Output of a DFT surrogate for materials that may not exist (not calculations).

Within ML-r2SCAN, Zn6Ga12Al [R-3] is found to have a Pugh ratio (K/G) of 4.68. Within ML-r2SCAN, Sc5InSi2 [I4/mcm] is found to have a Pugh ratio (K/G) of 1.49. Within ML-r2SCAN, NdAl2Ge2 [P-3m1] is found to have a Pugh ratio (K/G) of 1.89. Within ML-r2SCAN, TlOCl [R-3] is found to have a Pugh ratio (K/G) of 2.64.